compound & functional & remark & static relative permittivity εr \\
\hline
Ti24Sr7.8Nb3.5O64.7 glass & ML-r²SCAN & a learned potential made the glass & 24.4 \\
Zr12.5Nb12.2Hf6.6O68.7 glass & ML-r²SCAN & a learned potential made the glass & 22.2 \\
96.4SiO$_{2}$-3.6Ta$_{2}$O$_{5}$ glass (mol%) & ML-r²SCAN & a learned potential made the glass & 4.20 \\
Al27.6Mg12.6Ta1.7O58.2 glass & ML-r²SCAN & a learned potential made the glass & 9.3 \\
GeAsTeS glass (atomic ratio Ge:As:Te:S = 16:23:29:32) & ML-r²SCAN & a learned potential made the glass & 13.3 \\
AlNH glass (atomic ratio Al:N:H = 55:30:15, density 2.262 g/cm³) & ML-r²SCAN & a learned potential made the glass & 9.1 \\
GeSeS glass (atomic ratio Ge:Se:S = 29:21:50) & ML-r²SCAN & a learned potential made the glass & 6.09 \\
GeAsTeSe glass (atomic ratio Ge:As:Te:Se = 7:5:8:80) & ML-r²SCAN & a learned potential made the glass & 10.2 \\
Al15.5Y12.5Hf7.9Zn5.9O47.1N11.1 glass & ML-r²SCAN & a learned potential made the glass & 15.4 \\
Si21.7B9.2Zn5.9O63.2 glass & ML-r²SCAN & a learned potential made the glass & 4.62 \\
amorphous Al42Si36Y14Co8 oxynitride with 45% N & ML-r²SCAN & a learned potential made the glass & 10.6 \\
Al23.5La20O39N17.5 glass & ML-r²SCAN & a learned potential made the glass & 18.5 \\
Sn26Ti5.5Sr2.7O65.8 glass & ML-r²SCAN & a learned potential made the glass & 15.5 \\
HfAgAsSe glass (atomic ratio Hf:Ag:As:Se = 21:14:19:46) & ML-r²SCAN & a learned potential made the glass & 19.5 \\
amorphous Ba56Si35Zn9 oxide & ML-r²SCAN & a learned potential made the glass & 12.5 \\
amorphous Si30Ge26Zn23Ga21 oxide & ML-r²SCAN & a learned potential made the glass & 7.6 \\
Al22.7Si12.9Ba2.3O62.1 glass & ML-r²SCAN & a learned potential made the glass & 6.99 \\
amorphous Ca66Si19C15 oxide & ML-r²SCAN & a learned potential made the glass & 10.9 \\
amorphous In30S70 & ML-r²SCAN & a learned potential made the glass & 14.1 \\
amorphous As29Sb18Sn14Rh39 & ML-r²SCAN & a learned potential made the glass & 24.2 \\
amorphous Fe88Zr12 oxide & ML-r²SCAN & a learned potential made the glass & 16.8 \\
amorphous Si86Fe14 oxynitride with 22% N & ML-r²SCAN & a learned potential made the glass & 5.50 \\
amorphous In15Al28Te51Se6 & ML-r²SCAN & a learned potential made the glass & 14.4 \\
amorphous Hf64Si16Zr16Ta4 oxide & ML-r²SCAN & a learned potential made the glass & 16.6 \\
PtBNH glass (atomic ratio Pt:B:N:H = 17:54:17:12, density 2.983 g/cm³) & ML-r²SCAN & a learned potential made the glass & 13.9 \\
Si:H glass (72 at.% Si and 28 at.% H, density 1.778 g/cm³) & ML-r²SCAN & a learned potential made the glass & 10.1 \\
SnSiCN glass (atomic ratio Sn:Si:C:N = 31:26:15:28, density 2.019 g/cm³) & ML-r²SCAN & a learned potential made the glass & 14.7 \\
amorphous Zr75Al19Fe6 oxide & ML-r²SCAN & a learned potential made the glass & 20.8 \\
AgSeS glass (atomic ratio Ag:Se:S = 6:61:33) & ML-r²SCAN & a learned potential made the glass & 10.0 \\
Zn54.8O26.2N19 glass & ML-r²SCAN & a learned potential made the glass & 14.0 \\
amorphous Ta55Al35Nb10 oxide & ML-r²SCAN & a learned potential made the glass & 14.0 \\
amorphous Ti80W11Si9 oxide & ML-r²SCAN & a learned potential made the glass & 23.1 \\